{"formula": "Sb2AsSe2", "sg": "C2/m", "xc": "ML-HSE06", "predicted least direct gap [eV]": 0.5}
{"formula": "C13H13N3OS", "sg": "#4", "xc": "ML-r2SCAN+rVV10", "predicted least direct gap [eV]": 2.8}
{"formula": "Na2O", "sg": "#224", "xc": "ML-HSE06", "predicted least direct gap [eV]": 3.2}
{"formula": "BiInO3", "sg": "#62", "xc": "ML-HSEsol", "predicted least direct gap [eV]": 4.0}
{"formula": "Li2ZrIBr5", "sg": "#107", "xc": "ML-HSE06", "predicted least direct gap [eV]": 3.0}
{"formula": "BaPr2S4", "sg": "#62", "xc": "ML-HSE06", "remark": "4f levels left out", "predicted least direct gap [eV]": 2.5}
{"formula": "CuMnAl2O5", "sg": "Pnma", "xc": "ML-r2SCAN", "predicted least direct gap [eV]": 0.5}
{"formula": "RhSc3O6", "sg": "R32", "xc": "ML-r2SCAN", "predicted least direct gap [eV]": 2.2}
{"formula": "TlGaW2O8", "sg": "#62", "xc": "ML-r2SCAN+U+rVV10", "predicted least direct gap [eV]": 4.2}
{"formula": "FrCsLi2Sn2F12", "sg": "#149", "xc": "ML-r2SCAN", "predicted least direct gap [eV]": 6.4}
{"formula": "CrMoF7", "sg": "#5", "xc": "ML-r2SCAN+U", "predicted least direct gap [eV]": 2.1}
{"formula": "Sr2Sb2O2Se3", "sg": "#12", "xc": "ML-HSE06", "predicted least direct gap [eV]": 1.2}